Machine-learning estimates, not calculations

crystal	symmetry	case	functional	result
AlN	P63mc	Se interstitial carrying total charge 0, wurtzite	ML-predicted r2SCAN	energy barrier for diffusion (excluding formation) 1.3 eV
GaN	-	mobile interstitial Fe with charge 0, wurtzite	estimated HSE06	migration barrier 0.9 eV
Sc2O3	Ia-3	interstitially diffusing Hf in the +2 charge state, bixbyite	ML-HSE06	migration barrier 2.24 eV
AlAs	F-43m	Co migration by the interstitial mechanism, zinc-blende, charge +1	ML-r2SCAN	migration energy 0.61 eV
ZrO2	-	mobile interstitial Ag carrying total charge +1, tetragonal	estimated HSE06	activation energy for migration 1.53 eV
ZrSiO4	-	substitutional I on the O sublattice diffusing with a O vacancy [+1], zircon-type	ML-estimated HSE06	hopping barrier for long-range diffusion 4.35 eV
GaAs	F-43m	Li on Ga moving with a neighbouring V_Ga in the -5 charge state, zinc-blende	surrogate HSE06	migration barrier 1.77 eV
HfSiO4	I41/amd	interstitial N diffusion, zircon-type, charge -1	estimated r2SCAN	rate-limiting migration barrier 1.32 eV
ZnTe	F-43m	Sb migration by the interstitial mechanism, zinc-blende, charge +3	ML-HSE06	migration barrier 1.12 eV
SiC	-	diffusing As interstitials [0], 4H	estimated HSE06	migration barrier 1.87 eV
SrTiO3	I4/mcm	Y in interstitial configuration in the +3 charge state, tetragonal	ML-predicted HSE06	migration barrier 1.64 eV
La2O3	-	Pd atom at an interstitial site in the +4 charge state, hexagonal	ML-r2SCAN	migration enthalpy 1.57 eV